orthorhombic Ca2Cs4Br3Cl3F2 [Immm] was studied in ML-r2SCAN+rVV10, where its effective mass of electrons equals 0.45 m_e.
orthorhombic ordered AlZn0.75Cd0.25SbS [Pna21] (300 K) was studied in ML-r²SCAN, where its monoisotopic lattice thermal conductivity equals 5.1 W m-1 K-1.